- C₁₁H₁₀AgY₃O₃ [P2/c]: ML-hybrid DFT (HSE06) estimated band gap Eg 3.43 eV
- MoNi3As3 [P63mc]: ML-r²SCAN+rVV10 G 62 GPa
- (110) ZnPdIrSc surface [F4̄3m]: ML-DFT (r2SCAN) γ_surf 1.63 J/m^2
- HfSi contact to β-Ga₂O₃ (010): ML-DFT (r2SCAN) interface energy per unit area -0.57 J/m^2